Estimates for ideal, clean interfaces

[surrogate r2SCAN+rVV10] AgBr(100)/LaInO₃(001): ideal work of separation (W_sep) = 0.77 J/m2
[surrogate r2SCAN+rVV10] CuPd(110) on Ta-ended Ta2N(10−11) (ε-Fe2N structure) (remark: this method has passed no lab check, and failed one on pairs that react): separation work = 4.47 J/m2
[surrogate r2SCAN+rVV10] Zr₅Si₃(0001)/rhombohedral InSe(0001) (remark: this method failed a lab check: work of separation): ideal work of separation (W_sep) = 2.17 J/m2
[surrogate r2SCAN+rVV10] Ni(111)/BaZrO₃(100) (remark: this method failed a lab check: work of separation): ideal work of separation (W_sep) = 1.25 J/m2
[surrogate r2SCAN+rVV10] Fm-3m Rh(111) on Fm-3m Pd(110): ideal work of separation (W_sep) = 3.66 J/m2
[surrogate r2SCAN+rVV10] W₂C(010)/ScTaO₄(010) (remark: this method failed a lab check: work of separation): ideal work of separation (W_sep) = 2.77 J/m2
[surrogate r2SCAN+rVV10] SrTiO₃(100)/CsH(100): ideal work of separation (W_sep) = 0.77 J/m2
[surrogate r2SCAN+rVV10] NbO(100)/TlBiS₂(101̄4) (remark: this method failed a lab check: work of separation): ideal work of separation (W_sep) = 2.62 J/m2
[surrogate r2SCAN+rVV10] TmAu(110)/B₆As(101̄1) (remark: this method failed a lab check: work of separation): ideal work of separation (W_sep) = 2.78 J/m2
[surrogate r2SCAN+rVV10] ZnGa₂O₄(100)/BaTe₃(001): ideal work of separation (W_sep) = 1.31 J/m2
[surrogate r2SCAN+rVV10] Pm-3m ZrRh3(111) on P63/mmc Na3P(0001) (remark: this method failed a lab check: work of separation): ideal work of separation (W_sep) = 1.49 J/m2
[surrogate r2SCAN+rVV10] AgMg(110) on B2O3(01−11) (trigonal boria structure) (remark: this method failed a lab check: a work of adhesion's change between two substrates): separation work = 0.46 J/m2